Neural-network predictions for known or invented materials

[ML-r2SCAN+rVV10 with HSE06 band edges] ZrH2 (101) [I4/mmm]/AgAlSe2 (110) [I-42d] interface (remark: this method failed a lab check): electron barrier = 0.50 eV
[ML-r2SCAN+rVV10 with HSE06 band edges] I41/amd Sn(110) on P-1 HfZrO4(101) [baddeleyite (-101)] (remark: this method failed a lab check): electron barrier = 1.67 eV
[ML-r2SCAN+rVV10 with HSE06 band edges] V3Sn (111) [Pm-3n]/K2SnCl6 (100) [Fm-3m] interface (remark: this method failed a lab check): electron barrier = 0.39 eV
[ML-r2SCAN+rVV10 with HSE06 band edges] SrSn2As2 (0001) [R-3m]/TiPtSn (110) [F-43m] interface (remark: this method failed a lab check): electron barrier = 0.71 eV
[ML-r2SCAN+rVV10 with HSE06 band edges] MoP (10-10) [P-6m2]/Bi2SiO5 (100) [Cmc21] interface (remark: this method failed a lab check): electron barrier = 0.84 eV
[ML-r2SCAN+rVV10 with HSE06 band edges] P4/mmm NbIr(101) on Pm-3m Ca3PN(100), fit 2 (remark: this method failed a lab check): electron barrier = 1.09 eV
[ML-r2SCAN+rVV10 with HSE06 band edges] VP (10-10) [P63/mmc]/Er2O2Se (0001) [P-3m1] interface (remark: this method failed a lab check; 4f levels left out): electron barrier = 1.61 eV
[ML-r2SCAN+rVV10 with HSE06 band edges] Ta2Se (001) [P4/nmm]/GaSe (0001) [P63/mmc] interface (remark: this method failed a lab check): electron barrier = 0.28 eV
[ML-r2SCAN+rVV10 with HSE06 band edges] P-3m1 SiTe2(01-11) on P63/mmc BN(0001) (remark: this method failed a lab check): electron barrier = 3.55 eV
[ML-r2SCAN+rVV10 with HSE06 band edges] MgB2 (0001) [P6/mmm]/InF3 (0001) [R-3c] interface (remark: this method failed a lab check): electron barrier = 0.10 eV
[ML-r2SCAN+rVV10 with HSE06 band edges] TiB2 (10-12) [P6/mmm]/AlInAs2 (100) [P-4m2] [zincblende (110)] interface (remark: this method failed a lab check): electron barrier = 0.57 eV
[ML-r2SCAN+rVV10 with HSE06 band edges] NbN (10-11) [P-6m2]/Tb2O2Te (102) [I4/mmm] interface (remark: this method failed a lab check; 4f levels left out): electron barrier = 0.22 eV
[ML-r2SCAN+rVV10 with HSE06 band edges] NdZn (110) [Pm-3m]/CdSnP2 (110) [I-42d] interface (remark: this method failed a lab check; 4f levels left out): electron barrier = 0.11 eV
[ML-r2SCAN+rVV10 with HSE06 band edges] NiSi (001) [Pnma]/Ba2BiSbO6 (10-11) [R-3] interface (remark: this method failed a lab check): electron barrier = 0.79 eV
[ML-r2SCAN+rVV10 with HSE06 band edges] La (0001) [P63/mmc]/Gd2O3 (110) [Ia-3] interface (remark: this method failed a lab check; 4f levels left out): electron barrier = 0.90 eV
[ML-r2SCAN+rVV10 with HSE06 band edges] HfTe2 (0001) [P-3m1]/MgAl2O4 (110) [Fd-3m] interface (remark: this method failed a lab check): electron barrier = 4.26 eV